Calculated results with some random noise added

Task: estimate the approximate r2SCAN meta-GGA result for Ag<sub>i</sub> diffusion in polar orthorhombic HfO<sub>2</sub> [Pca2<sub>1</sub>] (singly positive).
Answer: migration barrier (along [0 0 1]) 1.1 eV

Task: estimate the approximate r2SCAN meta-GGA result for In<sub>i</sub> diffusion in zircon-type ZrSiO<sub>4</sub> [I4<sub>1</sub>/amd] (triply positive).
Answer: migration barrier (along [0 0 1]) 0.34 eV

Task: estimate the approximate HSE06 hybrid DFT result for H<sub>i</sub> diffusion in ordered ferroelectric ZrHfO<sub>4</sub> [Pc] (singly positive).
Answer: migration barrier (within the (0 1 0) plane) 0.81 eV

Q: What does approximate HSE06 hybrid DFT give for Pd<sub>i</sub> diffusion in ordered zinc-blende GaInAs<sub>2</sub> [P-4m2] (net charge 0)?
A: The migration barrier (within the (0 0 1) plane) is 0.3 eV.